KLaTe2 (R-3m, no. 166), vacant La site, defect formation energy minimized over growth conditions / ML-r²SCAN+rVV10 with HSE06 band edges (remark: further charges may be stable) / defect formation energy E^f for a mid-gap Fermi level 2.19 eV
TlGaSe2 (C2/m, no. 12), vacant Se site, defect formation energy minimized over growth conditions / ML-r²SCAN with HSE06 band edges (remark: further charges may be stable) / defect formation energy E^f for a mid-gap Fermi level 1.17 eV
Na4Al3Ge3HO12 (P-43n, no. 218), Ge-on-H antisite defect, defect formation energy minimized over growth conditions / ML-r²SCAN with HSE06 band edges (remark: further charges may be stable) / defect formation energy E^f for a mid-gap Fermi level 1.37 eV
InAlN2 (Pna21), interstitial O / an ML model of the study of a defect (r²SCAN, against HSE06's band edges) (remark: further charges may be stable) / ΔHf of the defect at EF = E_VBM + Eg/2 in its most favorable growth limit 4.09 eV
TlInO2 (Ima2, no. 46), O self-interstitial, defect formation energy minimized over growth conditions / ML-r²SCAN with HSE06 band edges (remark: further charges may be stable) / defect formation energy E^f for a mid-gap Fermi level 1.25 eV
SrGe2P2 (P4_2mc, no. 105), C-for-P substitution, defect formation energy minimized over growth conditions / ML-r²SCAN with HSE06 band edges (remark: further charges may be stable) / defect formation energy E^f for a mid-gap Fermi level 2.68 eV
olivine Mg2GeO4, Cl-for-O substitution, defect formation energy minimized over growth conditions / ML-r²SCAN with HSE06 band edges (remark: further charges may be stable) / defect formation energy E^f for a mid-gap Fermi level 1.38 eV
ZnAlAsSe (R3m, no. 160), W-for-Se substitution / an ML model of the study of a defect (r²SCAN, against HSE06's band edges) (remark: further charges may be stable) / ΔHf of the defect at EF = E_VBM + Eg/2 in its most favorable growth limit 3.92 eV